Surrogate-model predictions

compound & theory & remark & work of separation [J/m²] \\
\hline
film of ZrGe(001) [Pnma] on CdSe(110) [F-43m] & estimated r²SCAN+rVV10 & this method failed a lab check: work of separation & 1 \\
Fm-3m Ir(110) on Pnma La2TiO5(100) & estimated r²SCAN+rVV10 & this method failed a lab check: work of separation & 2.2 \\
film of CuAl(001) [C2/m] on AlInAs$_{2}$(100) [P-4m2] [zincblende (110)] & estimated r²SCAN+rVV10 & this method failed a lab check: work of separation & 1.7 \\
Fd-3m TiW(110) [bcc (110)] on R-3m PtCoO2(0001) & estimated r²SCAN+rVV10 & - & 7.3 \\
film of Hf$_{3}$Ge(110) [P4$_{2}$/n] on YRh$_{2}$(110) [Fd-3m] & estimated r²SCAN+rVV10 & - & 5.1 \\
film of PdGe(011) [Pnma] on SnO$_{2}$(101) [P4$_{2}$/mnm] & estimated r²SCAN+rVV10 & this method failed a lab check: work of separation & 1.3 \\
R-3 ZnSnF6(01-12) on Pbcn Rh2O3(100) & estimated r²SCAN+rVV10 & - & 0.9 \\
film of Pt$_{3}$Ge(211) [I4/mcm] on Ir(111) [Fm-3m] & estimated r²SCAN+rVV10 & - & 3.9 \\